Estimates for ideal, clean interfaces

Li (110) on Ba3As2O8 (0001) | estimated r2SCAN+rVV10 (remark: this method failed a lab check: work of separation) | ideal work of separation (W_sep): 0.73 J/m2
R-3m PdCoO2(0001) on Fm-3m KCl(110) | estimated r2SCAN+rVV10 (remark: this method failed a lab check: work of separation) | ideal work of separation (W_sep): 0.89 J/m2
Pnma NiGe(001) on F-43m NiMnSb(111) | estimated r2SCAN+rVV10 | ideal work of separation (W_sep): 2.83 J/m2
I23 Bi12SiO20(100) on R-3 BaSnF6(10-10) | estimated r2SCAN+rVV10 | ideal work of separation (W_sep): 0.54 J/m2
Mo2B (001) on LaRu2 (100) | estimated r2SCAN+rVV10 | ideal work of separation (W_sep): 4.19 J/m2
Bi (0001) on CaI2 (0001) | estimated r2SCAN+rVV10 (remark: this method failed a lab check: work of separation) | ideal work of separation (W_sep): 0.25 J/m2
Pd3Te2 (010) on InS (100) | estimated r2SCAN+rVV10 (remark: this method failed a lab check: work of separation) | ideal work of separation (W_sep): 0.68 J/m2
Cmc21 WP2(021) on R-3m NaN3(01-12) | estimated r2SCAN+rVV10 (remark: this method failed a lab check: work of separation) | ideal work of separation (W_sep): 0.32 J/m2
V3B2 (100) on TaRuSb (110) | estimated r2SCAN+rVV10 (remark: this method failed a lab check: work of separation) | ideal work of separation (W_sep): 3.88 J/m2
Nb6C5 (11-1) on W2C (111) | estimated r2SCAN+rVV10 | ideal work of separation (W_sep): 4.61 J/m2
TiB2 (10-11) on TaS2 (0001) | estimated r2SCAN+rVV10 | ideal work of separation (W_sep): 1.64 J/m2
Co2AlSi2 (11-20) on V (100) | estimated r2SCAN+rVV10 | ideal work of separation (W_sep): 3.87 J/m2